Machine-learning estimates, not calculations

estimated r2SCAN+rVV10 gives 4H SiC(0001)B/KCuO$_{2}$(110) an ideal work of separation (W$_{sep}$) of 1.69 J m-2.

estimated r2SCAN+rVV10 gives TaN(10$\bar{1}$0) [P$\bar{6}$m2]/CrB(111) an ideal work of separation (W$_{sep}$) of 2.46 J m-2.

estimated r2SCAN+rVV10 gives BaSnO$_{3}$(110)/Ag$_{2}$O$_{3}$(010) an ideal work of separation (W$_{sep}$) of 1.81 J m-2.

estimated r2SCAN+rVV10 predicts that YGe(010)/CaCd$_{2}$P$_{2}$(10$\bar{1}$1) (remark: this method failed a lab check: work of separation) has an ideal work of separation (W$_{sep}$) of 1.44 J m-2.

estimated r2SCAN+rVV10 predicts that Ti$_{4}$O$_{5}$(100)/ScVO$_{4}$(100) (remark: this method failed a lab check: work of separation) has an ideal work of separation (W$_{sep}$) of 2.14 J m-2.

estimated r2SCAN+rVV10 gives Co$_{2}$Al$_{9}$(001)/cubic GaN(100) (remark: this method failed a lab check: work of separation) an ideal work of separation (W$_{sep}$) of 4.17 J m-2.

estimated r2SCAN+rVV10 gives LiTl(110)/Y$_{2}$BiO$_{2}$(001) an ideal work of separation (W$_{sep}$) of 1.65 J m-2.

estimated r2SCAN+rVV10 gives Hf(10$\bar{1}$1)/WB$_{2}$(0001) an ideal work of separation (W$_{sep}$) of 5.88 J m-2.

estimated r2SCAN+rVV10 predicts that Ni$_{2}$Si(100)/MgPd(100) has an ideal work of separation (W$_{sep}$) of 3.62 J m-2.

estimated r2SCAN+rVV10 gives Co$_{2}$MnAl(110)/LiZnN(110) (remark: this method failed a lab check: work of separation) an ideal work of separation (W$_{sep}$) of 2.55 J m-2.

estimated r2SCAN+rVV10 predicts that PbF$_{2}$(110)/SnSb$_{2}$Te$_{4}$(0001) has an ideal work of separation (W$_{sep}$) of 0.23 J m-2.

estimated r2SCAN+rVV10 gives R32 Ni3Se2(11-20) on Fm-3m Th(110) an ideal work of separation (W$_{sep}$) of 4.22 J m-2.

estimated r2SCAN+rVV10 gives P-6m2 ZrTe(11-20) on Pm-3m LaCd(110) an ideal work of separation (W$_{sep}$) of 1.54 J m-2.

estimated r2SCAN+rVV10 predicts that Mo$_{3}$B$_{2}$(201)/MgRh$_{2}$O$_{4}$(110) (remark: this method failed a lab check: work of separation) has an ideal work of separation (W$_{sep}$) of 3.96 J m-2.

estimated r2SCAN+rVV10 gives YPt$_{2}$(111)/GdGaO$_{3}$(110) (remark: this method failed a lab check: work of separation) an ideal work of separation (W$_{sep}$) of 2.77 J m-2.

estimated r2SCAN+rVV10 gives P42/mnm ZnF2(101) on Pnma CaSnO3(010) an ideal work of separation (W$_{sep}$) of 0.99 J m-2.